# Machine-learning estimates for known or invented materials (not simulated directly)

ML-r²SCAN+rVV10 predicts that a neutral Se vacancy in SrHgSe2 [Pnma] (Se-rich) has a ΔEf of 1.5 eV. ML-r²SCAN predicts that the GaZnCd2Si2P5S(100) surface [P1, #1] has an E_surf of 0.8 J m⁻². ML-r²SCAN+D4 gives Ra2AsO2N2H [Pnma, #62] a predicted band gap of 3.2 eV. ML-r²SCAN+rVV10, without spin-orbit coupling, averaged at 300 K, over all directions gives Mg28B7As8RhSe29 [P2_1, #4] a mean hole effective mass mh* of 4 m₀. ML-r²SCAN gives SrLi2Sc6O12 [P21/m] an ε(0) of 22. an ML model of a dielectric-dependent hybrid+SOC gives an YScO3/CaHfxSn1−xO3 (x = 0.25) heterostructure grown on LaScO3(001) (remark: this method failed a lab check) a VBO (YScO3 relative to CaHf0.25Sn0.75O3) of 0.8 eV. ML-r²SCAN+rVV10 predicts that tetragonal Hf5Te4(110) deposited on cubic HfN(100) (remark: this method failed a lab check) has a work per unit area to separate the interface into two free surfaces of 1.4 J m⁻². ML-HSE06+SOC gives an In0.75Al0.25As0.75P0.25/In0.125Al0.875As0.75P0.25 heterostructure grown on AlP0.5625Sb0.4375(001) (remark: this method failed a lab check) a VBO (In0.75Al0.25As0.75P0.25 relative to In0.125Al0.875As0.75P0.25) of 0.4 eV.